Learned estimates of DFT results for real and hypothetical materials.

Crystal  Symmetry  Functional  Predicted bandgap energy [eV]
CoTa4C2  No. 164  ML-DFT-r2SCAN  0.0
Th15K4Fr2Sb18  No. 166  ML-r2SCAN+rVV10  0.0